Estimated by a model fitted to DFT

compound	functional	remark	work of separation per unit area [J m⁻²]
I4/mmm TaNi2(112) on Pnma SrCaGe(101)	ML-estimated r2SCAN+rVV10	this method failed a lab check: work of separation	2.22
GaN(11-20) (P6_3mc) on an Al5C3N(0001) (P6_3/mmc) substrate	ML-estimated r2SCAN+rVV10	-	1.33
LaYO3(110) (Pnma) on a K3Sb(10-10) (P6_3/mmc) substrate	ML-estimated r2SCAN+rVV10	-	0.76
PrHg(100) (Pm-3m) on an AlAs(110) (F-43m) substrate	ML-estimated r2SCAN+rVV10	this method failed a lab check: work of separation	1.88
RuSb2(110) (Pnnm) on a ZrCoBi(110) (F-43m) substrate	ML-estimated r2SCAN+rVV10	-	1.87
NbB2(0001) (P6/mmm) on a NiAl(110) (Pm-3m) substrate	ML-estimated r2SCAN+rVV10	-	4.39
TaAs(101) (I4_1md) on a MoSi2(001) (I4/mmm) substrate	ML-estimated r2SCAN+rVV10	-	2.82
Ni3P(101) (I-4) on a NbRu(110) (P4/mmm) substrate	ML-estimated r2SCAN+rVV10	-	4.42